CaHfO$_{3}$/BiSc$_{0.75}$Ga$_{0.25}$O$_{3}$ on a (001) Ba$_{0.5}$Pb$_{0.5}$Hf$_{0.25}$Ti$_{0.75}$O$_{3}$ substrate
functional: an ML model of a dielectric-dependent hybrid + spin-orbit coupling
remark: this method failed a lab check
valence band offset E$_{v}$(CaHfO$_{3}$) − E$_{v}$(BiGa$_{0.25}$Sc$_{0.75}$O$_{3}$): -1.33 eV

PbGeO$_{3}$/KTaO$_{3}$ on a (001) LuScO$_{3}$ substrate
functional: an ML model of a dielectric-dependent hybrid + spin-orbit coupling
remark: this method failed a lab check
valence band offset E$_{v}$(PbGeO$_{3}$) − E$_{v}$(KTaO$_{3}$): 0.95 eV